crystal, theory, remark, E [GPa]
"melt-quenched amorphous Sc–N (47 at.% Sc and 53 at.% N, density 2.384 g/cm³)", ML-r2SCAN+rVV10, a learned potential made the glass, 168
amorphous Fe75P11Si8Ni6, ML-r2SCAN, a learned potential made the glass; the modulus is about 15% above a fully relaxed glass's, 148
amorphous Hf69Al31 oxynitride with 24% N, ML-r2SCAN+rVV10, a learned potential made the glass, 163
amorphous Ge43Te27Se30, ML-r2SCAN+rVV10, a learned potential made the glass, 24.9
"melt-quenched amorphous Ge–Sb–Se–S (27 at.% Ge, 48 at.% Sb, 6 at.% Se and 19 at.% S)", ML-r2SCAN+rVV10, a learned potential made the glass, 34.7
"melt-quenched amorphous Fe–Co–B–P (31 at.% Fe, 24 at.% Co, 8 at.% B and 37 at.% P)", ML-r2SCAN, a learned potential made the glass; the modulus is about 15% above a fully relaxed glass's, 164
"a-Co–Ta–Si (59 at.% Co, 15 at.% Ta and 26 at.% Si)", ML-r2SCAN, a learned potential made the glass; the modulus is about 15% above a fully relaxed glass's, 192
amorphous Ti80Al20 oxynitride with 46% N, ML-r2SCAN+rVV10, a learned potential made the glass, 164
"melt-quenched amorphous La–Zr–N (75 at.% La, 16 at.% Zr and 9 at.% N)", ML-r2SCAN, a learned potential made the glass; the modulus is about 15% above a fully relaxed glass's, 31.9
amorphous Te55Ag25Si20 oxide, ML-r2SCAN+rVV10, a learned potential made the glass, 45.7
"melt-quenched amorphous lead titanium aluminum oxide (Ti/(Pb+Ti+Al) = 0.19, Al/(Pb+Ti+Al) = 0.08)", ML-r2SCAN+rVV10, a learned potential made the glass, 37.3
amorphous Sb12Ga19Ta69, ML-r2SCAN+rVV10, a learned potential made the glass, 140